| Formula | Space group | Case | Method | Remark | Result |
|---|---|---|---|---|---|
| double-layer Sb$_2$Te$_2$O | - | - | ML-r2SCAN+rVV10 | this method failed a lab check | work of separation 0.322 J/m² |
| VFeSb | F-43m | (311) surface | ML-r2SCAN+rVV10 | - | ionization energy 4.24 eV |
| Ti$_6$MnBi$_2$(11$\bar{2}$0) surface | P$\bar{6}$2m, no. 189 | - | ML-RPBE | - | adsorption energy of H by RPBE -1.05 eV |
| Pd | Fm-3m | dilute Sn solute | ML-r2SCAN meta-GGA | - | heat of solution from its element -2.04 eV |